Approximate values: calculated results with some random noise added.

Density functional theory with approximate HSE06 + SOC puts the conduction band offset E$_{c}$(second layer) − E$_{c}$(first layer) for the In$_{0.875}$Al$_{0.125}$As$_{0.875}$Sb$_{0.125}$–GaSb$_{0.875}$As$_{0.125}$ heterointerface, coherently strained to (001)-oriented GaAs$_{0.1875}$Sb$_{0.8125}$ at 0.66 eV.
We report the approximate dielectric-dependent hybrid + SOC conduction band offset E$_{c}$(second layer) − E$_{c}$(first layer) for La0.5Y0.5Al0.5Sc0.5O3/KTa0.5Nb0.5O3 on SrTiO3(001) (remark: this method failed a lab check: barrier for electrons) as -3.00 eV.
The short answer is that the approximate HSE06 + SOC conduction band offset E$_{c}$(second layer) − E$_{c}$(first layer) for the Al$_{0.75}$In$_{0.25}$As–Al$_{0.25}$In$_{0.75}$P heterointerface, coherently strained to (001)-oriented InP is -0.34 eV.
Turning to the Ga$_{0.5}$In$_{0.5}$As–Al$_{0.875}$In$_{0.125}$As heterointerface, coherently strained to (001)-oriented In$_{0.25}$Ga$_{0.75}$As, the approximate HSE06 + SOC conduction band offset E$_{c}$(second layer) − E$_{c}$(first layer) amounts to 0.67 eV.
Estimated conduction band offset E$_{c}$(second layer) − E$_{c}$(first layer) for ZnS0.625Se0.375/MgS on ZnS0.375Se0.625(001) (approximate HSE06 + SOC): about 0.15 eV.
We report the approximate HSE06 + SOC conduction band offset E$_{c}$(second layer) − E$_{c}$(first layer) for the InP–In$_{0.375}$Al$_{0.625}$As$_{0.6875}$P$_{0.3125}$ heterointerface, coherently strained to (001)-oriented InP as about 0.43 eV.
For the SrSnO$_{3}$–Ca$_{0.5}$Sr$_{0.5}$HfO$_{3}$ heterointerface, coherently strained to (001)-oriented SrSnO$_{3}$ (remark: this method failed a lab check: barrier for electrons), approximate dielectric-dependent hybrid + SOC gives the conduction band offset E$_{c}$(second layer) − E$_{c}$(first layer) as about 2.30 eV.
Here the conduction band offset E$_{c}$(second layer) − E$_{c}$(first layer) for the In$_{0.6875}$Al$_{0.25}$Ga$_{0.0625}$Sb–Al$_{0.0625}$In$_{0.9375}$Sb heterointerface, coherently strained to (001)-oriented In$_{0.5625}$Al$_{0.4375}$Sb is given by approximate HSE06 + SOC as -0.33 eV.
The approximate HSE06 + SOC prediction for the conduction band offset E$_{c}$(second layer) − E$_{c}$(first layer) of In0.1875Ga0.8125As/In0.875Ga0.125P on InP(001) is about 0.06 eV.
The conduction band offset E$_{c}$(second layer) − E$_{c}$(first layer) obtained with approximate HSE06 + SOC for the Ga$_{0.1875}$In$_{0.8125}$P–In$_{0.1875}$Al$_{0.0625}$Ga$_{0.75}$As heterointerface, coherently strained to (001)-oriented GaAs is about -0.23 eV.
If you need the conduction band offset E$_{c}$(second layer) − E$_{c}$(first layer) for the Ba$_{0.5}$Pb$_{0.5}$Sn$_{0.75}$Ti$_{0.25}$O$_{3}$–BaSn$_{0.5}$Hf$_{0.5}$O$_{3}$ heterointerface, coherently strained to (001)-oriented Ba$_{0.5}$Pb$_{0.5}$Sn$_{0.75}$Ti$_{0.25}$O$_{3}$ (remark: this method failed a lab check: barrier for electrons), approximate dielectric-dependent hybrid + SOC gives about 2.21 eV.
The approximate HSE06 + SOC functional places the conduction band offset E$_{c}$(second layer) − E$_{c}$(first layer) for the Si$_{0.71875}$Ge$_{0.25}$Sn$_{0.03125}$–Sn$_{0.0625}$Si$_{0.9375}$ heterointerface, coherently strained to (110)-oriented Si at -0.14 eV.
Question: For the PbTiO$_{3}$–KTaO$_{3}$ heterointerface, coherently strained to (001)-oriented SrTiO$_{3}$ (remark: this method failed a lab check: barrier for electrons), what is the conduction band offset E$_{c}$(second layer) − E$_{c}$(first layer) in approximate dielectric-dependent hybrid + SOC? Answer: -0.12 eV.
When the In$_{0.1875}$Ga$_{0.8125}$As$_{0.625}$P$_{0.125}$Sb$_{0.25}$–MgSe heterointerface, coherently strained to (110)-oriented InP (remark: this method failed a lab check: barrier for electrons) is treated with approximate HSE06 + SOC, the conduction band offset E$_{c}$(second layer) − E$_{c}$(first layer) is 0.95 eV.
